AlCo2VO6 (R3, No. 146) was studied in ML-r²SCAN+U and HSE06, where its longitudinal piezoelectric d constant maximised over direction equals 12.5 pC/N. Ag3Sn5P6 (I-43m, No. 217) was studied in ML-r2SCAN meta-GGA, where its longitudinal piezoelectric d constant maximised over direction equals 1.0 pC/N. Within ML-r²SCAN+rVV10 and r²SCAN, HgGa4S7 (Pmn21, No. 31) is found to have a longitudinal piezoelectric d constant maximised over direction of 4.5 pC/N. LaTiSbS6 (Pmc21, No. 26) was studied in ML-r²SCAN+rVV10 and r²SCAN, where its longitudinal piezoelectric d constant maximised over direction equals 10.6 pC/N.